According to ML-r2SCAN+rVV10, NaSnAs (P3m1) has an estimated Eg of 0.54 eV. At the ML-r²SCAN level, CaPd4In6 (I-42m) shows an estimated Eg of 0.00 eV. At the ML-r²SCAN level, Tb3Ni2Ga9 (Immm) (remark: 4f levels left out) shows an estimated Eg of 0.00 eV. At the ML-r²SCAN level, Hf27In3Ga2Si4 (C2) shows an estimated Eg of 0.00 eV. According to ML-r²SCAN, MgHf2 (Fmmm) has an estimated Eg of 0.00 eV. According to ML-r2SCAN+rVV10, SbPF10 (P4/n) has an estimated Eg of 5.67 eV. According to ML-r²SCAN, Y10MgAl3 (P6_3/mmc) has an estimated Eg of 0.00 eV. At the ML-r²SCAN level, Y3Sr3Pt2Ga (P-62m) shows an estimated Eg of 0.00 eV. At the ML-r²SCAN level, uranophane (CaU2Si2O10(OH)2·5H2O) (P2_1) shows an estimated Eg of 2.62 eV. According to ML-r²SCAN, Sr2Nb2O5N (P4/mmm) has an estimated Eg of 0.00 eV. At the ML-r²SCAN level, Sr4Pd2Cu (Cm) shows an estimated Eg of 0.00 eV. At the ML-r2SCAN+rVV10 level, TlCrP2Se7 (C2) shows an estimated Eg of 1.43 eV.